Crystal  Symmetry  Case  Method  Specific surface energy [J m-2]
Mg5SeS4  I4/mmm  (110) surface  ML-r2SCAN+rVV10  0.60